Surrogate-model predictions

Task: estimate the ML-predicted r2SCAN+rVV10 result for Pnnm PtGe2(110) on Fddd SrN6(001) (remark: this method failed a lab check: work of separation).
Answer: interfacial work of separation 0.37 J/m2

Q: What does ML-predicted r2SCAN+rVV10 give for C2/m AlNbO$_4$ (20$\bar{1}$) covered by Im$\bar{3}$m K (100) (remark: this method failed a lab check: work of separation)?
A: The interfacial work of separation is 0.89 J/m2.

Q: What does ML-predicted r2SCAN+rVV10 give for Pb (111)/C40-structured TaSi$_2$ (10$\bar{1}$1) (remark: this method has passed no lab check, and failed one on pairs that react)?
A: The interfacial work of separation is 1.48 J/m2.

Q: What does ML-predicted r2SCAN+rVV10 give for Fm-3m Al(110) on P-62m TaN(10-10)?
A: The interfacial work of separation is 3.6 J/m2.

Q: What does ML-predicted r2SCAN+rVV10 give for Pnnm CuSe$_2$ (101) covered by P4/mmm MnGa (001)?
A: The interfacial work of separation is 3.01 J/m2.

Q: What does ML-predicted r2SCAN+rVV10 give for F$\bar{4}$3m GaP (110) covered by P$\bar{4}$m2 InGaP$_2$ (001) [zincblende (100)]?
A: The interfacial work of separation is 1.05 J/m2.

Q: What does ML-predicted r2SCAN+rVV10 give for Ibam Ti$_6$Ge$_5$ (011) covered by I4/mcm Ta$_2$Si (101)?
A: The interfacial work of separation is 3.88 J/m2.

Task: estimate the ML-predicted r2SCAN+rVV10 result for Cmcm YSi (111) covered by P6$_3$/mmc PtSn (10$\bar{1}$0).
Answer: interfacial work of separation 1.71 J/m2

Task: estimate the ML-predicted r2SCAN+rVV10 result for C2/m CuAl(11-2) on I4/mcm CoSn2(101).
Answer: interfacial work of separation 2.09 J/m2

Q: What does ML-predicted r2SCAN+rVV10 give for P6/mmm LaGa$_2$ (10$\bar{1}$1) covered by Fm$\bar{3}$m PtIn$_2$ (111)?
A: The interfacial work of separation is 1.9 J/m2.

Q: What does ML-predicted r2SCAN+rVV10 give for Fm$\bar{3}$m PbS (110) covered by Pnma TiB (001) (remark: this method failed a lab check: work of separation)?
A: The interfacial work of separation is 2.42 J/m2.

Task: estimate the ML-predicted r2SCAN+rVV10 result for F-43m TbNiSb(100) on P4/nmm NdSF(001).
Answer: interfacial work of separation 1.41 J/m2

Task: estimate the ML-predicted r2SCAN+rVV10 result for Fm$\bar{3}$m Co$_2$FeAl (110) covered by Cmcm YSi (010).
Answer: interfacial work of separation 2.53 J/m2

Q: What does ML-predicted r2SCAN+rVV10 give for P4/mbm RbAlF$_4$ (001) covered by P6$_3$/mmc Zr (10$\bar{1}$0) (remark: this method failed a lab check: work of separation)?
A: The interfacial work of separation is 0.23 J/m2.

Task: estimate the ML-predicted r2SCAN+rVV10 result for P$\bar{6}$m2 MoC (11$\bar{2}$0) covered by P2$_1$3 PtAl (100).
Answer: interfacial work of separation 3.13 J/m2

Q: What does ML-predicted r2SCAN+rVV10 give for Pa$\bar{3}$ MgTe$_2$ (100) covered by P4$_2$/mnm IrO$_2$ (110) (remark: this method failed a lab check: work of separation)?
A: The interfacial work of separation is 1.33 J/m2.

Task: estimate the ML-predicted r2SCAN+rVV10 result for Os (0001)/A-type sesquioxide-structured La$_2$O$_3$ (0001) (remark: this method failed a lab check: a work of adhesion's change between two substrates).
Answer: interfacial work of separation 1.19 J/m2

Q: What does ML-predicted r2SCAN+rVV10 give for C2/m Ti$_8$Se$_3$ (20$\bar{1}$) covered by I4$_1$/amd Sn (100)?
A: The interfacial work of separation is 3.16 J/m2.

Q: What does ML-predicted r2SCAN+rVV10 give for Fm$\bar{3}$m TbTe (100) covered by Pm$\bar{3}$m LaPb$_3$ (100)?
A: The interfacial work of separation is 0.95 J/m2.

Q: What does ML-predicted r2SCAN+rVV10 give for P6$_3$/mcm Zr$_5$Si$_3$ (10$\bar{1}$0) covered by P6$_3$/mmc Be (10$\bar{1}$1)?
A: The interfacial work of separation is 3.45 J/m2.

Task: estimate the ML-predicted r2SCAN+rVV10 result for Rh (001)/Co2Si-structured Ni$_2$Si (101) (remark: this method has passed no lab check, and failed one on pairs that react).
Answer: interfacial work of separation 4.63 J/m2

Q: What does ML-predicted r2SCAN+rVV10 give for I4$_1$/amd ZrSiO$_4$ (100) covered by R$\bar{3}$m Ti$_8$C$_5$ (01$\bar{1}$5) (remark: this method failed a lab check: work of separation)?
A: The interfacial work of separation is 1.58 J/m2.

Q: What does ML-predicted r2SCAN+rVV10 give for Ir (111)/C-terminated tungsten carbide-structured WC (0001) (remark: this method has passed no lab check, and failed one on pairs that react)?
A: The interfacial work of separation is 5.6 J/m2.

Task: estimate the ML-predicted r2SCAN+rVV10 result for Al (001)/wolframite-structured MgWO$_4$ (010) (remark: this method failed a lab check: a work of adhesion's change between two substrates).
Answer: interfacial work of separation 0.7 J/m2

Q: What does ML-predicted r2SCAN+rVV10 give for I4/mmm TaNi$_2$ (001) covered by Pnma SrRuO$_3$ (100)?
A: The interfacial work of separation is 2.9 J/m2.

Q: What does ML-predicted r2SCAN+rVV10 give for Fd$\bar{3}$m C (110) covered by P$\bar{6}$2m Pt$_2$Ge (10$\bar{1}$0) (remark: this method failed a lab check: work of separation)?
A: The interfacial work of separation is 3.79 J/m2.

Q: What does ML-predicted r2SCAN+rVV10 give for P$\bar{3}$m1 BaMg$_2$Bi$_2$ (0001) covered by F$\bar{4}$3m InP (110)?
A: The interfacial work of separation is 0.84 J/m2.

Task: estimate the ML-predicted r2SCAN+rVV10 result for Pm$\bar{3}$m SmRh (100) covered by Cmcm HfTe$_5$ (010).
Answer: interfacial work of separation 2.05 J/m2

Q: What does ML-predicted r2SCAN+rVV10 give for P6$_3$/mmc V$_2$GaC (0001) covered by Fd$\bar{3}$m MgCu$_2$ (100)?
A: The interfacial work of separation is 3.64 J/m2.

Q: What does ML-predicted r2SCAN+rVV10 give for P$\bar{1}$ Te$_3$SeO$_8$ (001) covered by P4$_2$/mnm RuO$_2$ (101) (remark: this method failed a lab check: work of separation)?
A: The interfacial work of separation is 0.59 J/m2.

Task: estimate the ML-predicted r2SCAN+rVV10 result for P63/mmc Mg(10-10) on Cmce FeSi2(110) (remark: this method failed a lab check: work of separation).
Answer: interfacial work of separation 2.02 J/m2

Q: What does ML-predicted r2SCAN+rVV10 give for Pnnm CuSe2(010) on Fm-3m Au(111)?
A: The interfacial work of separation is 1.04 J/m2.